| Formula | Space group | Functional | Electron-phonon resistivity at 300 K [μΩ·cm] |
|---|---|---|---|
| CsIn12 | I4/mmm | ML-DFT (r2SCAN) | 38.0 |